At the ML-DFT (r2SCAN) level, Zr₄Fe₂Bi₄PdRu [P2/m] (remark: without LO-TO splitting) shows a top zone-centre optical mode of 235 cm-1.